Ta2B on Ga2AsSb(001) / ML-r²SCAN with HSE06 band edges (remark: this method failed a lab check) / Schottky barrier Φn: 0.12 eV
SrGe/InGaP2(110) / ML-r²SCAN with HSE06 band edges (remark: this method failed a lab check) / Schottky barrier Φn: 0.66 eV
AuGa2/AlGaN2(0001) / ML-r²SCAN with HSE06 band edges (remark: this method failed a lab check) / Schottky barrier Φn: 1.61 eV
Ni2P/β-Ga2O3(010) / ML-r²SCAN with HSE06 band edges (remark: this method failed a lab check) / Schottky barrier Φn: 0.87 eV
PtCoO2 on F-terminated diamond(001) / ML-r²SCAN with HSE06 band edges (remark: this method failed a lab check) / Schottky barrier Φn: 2.03 eV
ZrNi/Ga2AsSb(001) / ML-r²SCAN with HSE06 band edges (remark: this method failed a lab check) / Schottky barrier Φn: 0.01 eV
Ni3Ge/SiGe(110) / ML-r²SCAN with HSE06 band edges (remark: this method failed a lab check) / Schottky barrier Φn: 0.67 eV
YIr/β-Ga2O3(001) / ML-r²SCAN with HSE06 band edges (remark: this method failed a lab check) / Schottky barrier Φn: -0.05 eV